1. TiN(100) [Fm-3m] covered by LaPb<sub>3</sub>(100) [Pm-3m], coincidence cell 2: ML-r2SCAN+rVV10 (remark: this method failed a lab check) interface separation energy 1.1 J/m^2
2. CuInSe<sub>2</sub>(110) [I-42d] covered by CdSe(110) [F-43m]: ML-r2SCAN+rVV10 (remark: this method failed a lab check) interface separation energy 0.8 J/m^2
3. Ca<sub>3</sub>SiO(001) [Pnma] covered by Ga<sub>2</sub>O<sub>3</sub>(01-12) [R-3c]: ML-r2SCAN+rVV10 (remark: this method failed a lab check) interface separation energy 1.7 J/m^2
4. Fm-3m ThSe(100) on Fm-3m YSe(100): ML-r2SCAN+rVV10 (remark: this method failed a lab check) interface separation energy 1.0 J/m^2
5. BiInO<sub>3</sub>(110) [Pna2<sub>1</sub>] covered by BaSnO<sub>3</sub>(110) [Pm-3m]: ML-r2SCAN+rVV10 (remark: this method failed a lab check) interface separation energy 2.1 J/m^2
6. RuP<sub>2</sub>(101) [Pnnm] covered by ZnSiAs<sub>2</sub>(110) [I-42d]: ML-r2SCAN+rVV10 (remark: this method failed a lab check) interface separation energy 1.6 J/m^2
7. CaF<sub>2</sub>(110) [Fm-3m] covered by SmRh(110) [Pm-3m]: ML-r2SCAN+rVV10 (remark: this method failed a lab check) interface separation energy 0.9 J/m^2
8. CdSe(10-10) [P6<sub>3</sub>mc] covered by GeS(100) [Pnma]: ML-r2SCAN+rVV10 (remark: this method failed a lab check) interface separation energy 0.3 J/m^2
9. Im-3m Fe(100) on P63/mmc MoS2(0001): ML-r2SCAN+rVV10 (remark: this method failed a lab check) interface separation energy 1.3 J/m^2
10. Si<sub>2</sub>N<sub>2</sub>O(110) [Cmc2<sub>1</sub>] covered by RuSe<sub>2</sub>(100) [Pa-3]: ML-r2SCAN+rVV10 (remark: this method failed a lab check) interface separation energy 1.1 J/m^2
11. Mo<sub>2</sub>C(01-11) [P-3m1] covered by CoPt(101) [P4/mmm]: ML-r2SCAN+rVV10 (remark: this method failed a lab check) interface separation energy 4.1 J/m^2
12. AlAs(110) [F-43m] covered by Pb<sub>2</sub>O<sub>3</sub>(100) [P2<sub>1</sub>/c]: ML-r2SCAN+rVV10 (remark: this method failed a lab check) interface separation energy 1.5 J/m^2
13. Ba<sub>2</sub>NF(10-14) [R-3m] covered by Fe(110) [Im-3m]: ML-r2SCAN+rVV10 (remark: this method failed a lab check) interface separation energy 1.5 J/m^2
14. In<sub>6</sub>S<sub>7</sub>(001) [P2<sub>1</sub>/m] covered by PrH<sub>2</sub>(111) [Fm-3m]: ML-r2SCAN+rVV10 (remark: this method failed a lab check) interface separation energy 1.5 J/m^2
15. Si<sub>3</sub>N<sub>4</sub>(10-10) [P6<sub>3</sub>/m] covered by CuI(10-10) [P6<sub>3</sub>mc], coincidence cell 2: ML-r2SCAN+rVV10 (remark: this method failed a lab check) interface separation energy 0.9 J/m^2
16. Sr<sub>2</sub>Nb<sub>2</sub>O<sub>7</sub>(010) [Cmc2<sub>1</sub>] covered by ZrPtGe(100) [Pnma]: ML-r2SCAN+rVV10 (remark: this method failed a lab check) interface separation energy 2.1 J/m^2